Estimates for ideal, clean interfaces

Compound  Theory  Remark  Work of separation [J/m²]
Ru(0001) [P6₃/mmc] on top of Ti₅Al₂C₃(0001) [R-3m]  estimated r²SCAN+rVV10  -  5.5
Zr(10-10) [P6₃/mmc] on top of Be(0001) [P6₃/mmc]  estimated r²SCAN+rVV10  -  3.52
Nb₃Se₄(10-10) [P6₃/m] on top of Ni₃Se₂(01-12) [R32]  estimated r²SCAN+rVV10  -  0.99
Pt(111) on HfSi2(111) (C49 structure)  estimated r²SCAN+rVV10  this method has passed no lab check, and failed one on pairs that react  4.52
SrMg₂N₂(0001) [P-3m1] on top of BeO₂H₂(001) [P2₁2₁2₁]  estimated r²SCAN+rVV10  -  0.61
NbP(101) [I4₁md] on top of Ni(110) [Fm-3m]  estimated r²SCAN+rVV10  -  4.02
Nb₃Te(100) [Pm-3n] on top of Th(100) [Fm-3m]  estimated r²SCAN+rVV10  -  3.05
TaSb₂(20-1) [C2/m] on top of NaScO₂(10-14) [R-3m]  estimated r²SCAN+rVV10  this method failed a lab check: work of separation  0.41
P6/mmm ThIr5(10-10) on I4/mmm TiH2(101)  estimated r²SCAN+rVV10  -  3.31
Cu(001) on HfSiO4(100) (zircon structure)  estimated r²SCAN+rVV10  this method failed a lab check: a work of adhesion's change between two substrates  0.92
AgInSe₂(101) [I-42d] on top of HoAuSn(110) [F-43m]  estimated r²SCAN+rVV10  -  1.42
YAg(111) [Pm-3m] on top of LiCl(100) [Fm-3m]  estimated r²SCAN+rVV10  this method failed a lab check: work of separation  0.47